These calculated values have been blurred a little, so none is exact

The Li–vacancy complex (Li_i–V_Si) in α-quartz SiO2 (space group P3221, no. 154) was studied in approximate HSE06 (remark: the host may rearrange around v_Si–Li_i(+1); the host may rearrange around v_Si–Li_i(0)), where its (+/0) CTL above the VBM equals 1.73 eV. The O–Ga complex (O_i–Ga_In) in bixbyite In2O3 was studied in approximate HSE06, where its (2+/+) CTL above the VBM equals 0.9 eV. The vacancy–N complex (V_Mo–N_S) in 2H-MoS2 was studied in approximate HSE06 (remark: N_S–v_Mo(-1) can rearrange into a lower defect; the host may rearrange around N_S–v_Mo(-2); N_S–v_Mo can rearrange into a lower defect), where its (−/2−) CTL above the VBM equals 0.93 eV. The Li–Mg complex (Li_i–Mg_Hf) in m-HfO2 was studied in approximate HSE06 (remark: the host may rearrange around Mg_Hf–Li_i(+1)), where its (+/−) CTL above the VBM equals 0.8 eV. Within approximate HSE06, the vacancy–Zr complex (V_O–Zr_La) in hexagonal La2O3 is found to have a (2−/3−) CTL above the VBM of 5.14 eV. Within approximate HSE06, the Li–Mn complex (Li_i–Mn_Ga) in GaN is found to have a (+/0) CTL above the VBM of 0.95 eV. Within approximate HSE06, the F–Al complex (F_O–Al_Hf) in HfZrO4 (space group Pc, no. 7) (modeled as an ordered alloy) is found to have a (−/2−) CTL above the VBM of 5.41 eV. The Ti–Li complex (Ti_Al–Li_Al) in AlN was studied in approximate HSE06, where its (0/−) CTL above the VBM equals 1.58 eV. Within approximate HSE06, Nb on Zr's site next to Sr on Zr's site in monoclinic ZrO2 (space group P21/c) is found to have a (2−/3−) CTL above the VBM of 4.93 eV. The Si–P complex (Si_N–P_Si) in beta-Si3N4 (space group P63/m, no. 176) was studied in approximate HSE06 (remark: P_Si–Si_N(0) can rearrange into a lower defect; P_Si–Si_N(-1) can rearrange into a lower defect; P_Si–Si_N can rearrange into a lower defect), where its (0/−) CTL above the VBM equals 2.68 eV. The N–Al complex (N_C–Al_C) in C (space group Fd-3m, no. 227) was studied in approximate HSE06, where its (−/2−) CTL above the VBM equals 5.51 eV. The Zr vacancy (V_Zr) in zircon-type ZrSiO4 was studied in approximate HSE06 (remark: the host may rearrange around v_Zr(0)), where its (0/2−) CTL above the VBM equals 1.44 eV. Within approximate HSE06, the vacancy–F complex (V_O–F_O) in cubic Y2O3 (space group Ia-3, no. 206) is found to have a (+/0) CTL above the VBM of 4.87 eV. Within approximate HSE06, the vacancy–As complex (V_C–As_Si) in 4H-SiC is found to have a (+/0) CTL above the VBM of 1.98 eV. Within approximate HSE06, interstitial H in rhombohedral LaAlO3 (space group R-3c) is found to have a (+/−) CTL above the VBM of 3.73 eV. Mg on Ti's site next to Sc on Ti's site in tetragonal SrTiO3 (space group I4/mcm) was studied in approximate HSE06 (remark: sensitive to the host's soft mode; the perfect host can distort, which the reference lacks; Mg_Ti–Sc_Ti(-1) has rearranged away from the named sites; the host may rearrange around Mg_Ti–Sc_Ti(-1)), where its (−/3−) CTL above the VBM equals 0.72 eV.